Surrogate-model predictions

cubic VN (100) grown on defect chalcopyrite ZnAl2Se4 (001) was studied in ML-estimated r2SCAN+rVV10 (remark: this method failed a lab check: work of separation), where its interfacial work of separation equals 0.9 J/m^2.
Tl(0001) on BaO-ended BaTiO3(001) (cubic perovskite structure) was studied in ML-estimated r2SCAN+rVV10 (remark: this method failed a lab check: a work of adhesion's change between two substrates), where its interfacial work of separation equals 0.4 J/m^2.
Within ML-estimated r2SCAN+rVV10, bcc W (111) grown on orthorhombic PtGe (001) is found to have an interfacial work of separation of 3.8 J/m^2.
P63/mmc BaAgP(10-10) on Fm-3m KBr(100) was studied in ML-estimated r2SCAN+rVV10, where its interfacial work of separation equals 0.4 J/m^2.
Within ML-estimated r2SCAN+rVV10, Pb (111) in contact with rock salt-structured NaF (110) (remark: this method failed a lab check: a work of adhesion's change between two substrates) is found to have an interfacial work of separation of 0.3 J/m^2.
Chevrel-phase Mo3Te4 (01-12) grown on 1T-PtTe2 (0001) was studied in ML-estimated r2SCAN+rVV10, where its interfacial work of separation equals 0.3 J/m^2.
Within ML-estimated r2SCAN+rVV10, cementite-type Cr3C (010) grown on C15 ZrW2 (110) is found to have an interfacial work of separation of 5.9 J/m^2.
orthorhombic Nb3B4 (001) grown on perovskite YScO3 (001) was studied in ML-estimated r2SCAN+rVV10 (remark: this method failed a lab check: work of separation), where its interfacial work of separation equals 2.5 J/m^2.
Pd(001) on TiSi-ended Ti5Si3(10−11) (Mn5Si3 structure) was studied in ML-estimated r2SCAN+rVV10 (remark: this method has passed no lab check, and failed one on pairs that react), where its interfacial work of separation equals 4.6 J/m^2.
Within ML-estimated r2SCAN+rVV10, hexagonal Ru7B3 (10-10) grown on trigonal Li2ZrF6 (10-10) (remark: this method failed a lab check: work of separation) is found to have an interfacial work of separation of 0.6 J/m^2.
Within ML-estimated r2SCAN+rVV10, rhombohedral Ti5Al2C3 (0001) grown on γ′-Cu3Al (100) is found to have an interfacial work of separation of 4.1 J/m^2.
Within ML-estimated r2SCAN+rVV10, tetragonal CuAl2 (211) grown on hexagonal WC (11-20) is found to have an interfacial work of separation of 3.6 J/m^2.